Estimates for ideal, clean interfaces

- film of hexagonal WS₂(0001) on trigonal CaMg₂As₂(101̄1): ML-r2SCAN+rVV10 work of separation 0.37 J/m²